Estimated by a model fitted to DFT

1. Sb(0001) on Zr-ended Zr2SnC(0001) (211 MAX structure): surrogate r2SCAN+rVV10 (remark: this method has passed no lab check, and failed one on pairs that react) work of separation 2.79 J/m²
2. Cmcm ZrTe5(010) on P6/mmm ThNi2(10-11): surrogate r2SCAN+rVV10 work of separation 1.6 J/m²
3. Pt (111) on top of Y4C5 (100): surrogate r2SCAN+rVV10 work of separation 2.95 J/m²
4. Hf2Si (001) on top of SnO2 (100): surrogate r2SCAN+rVV10 (remark: this method failed a lab check: work of separation) work of separation 4.63 J/m²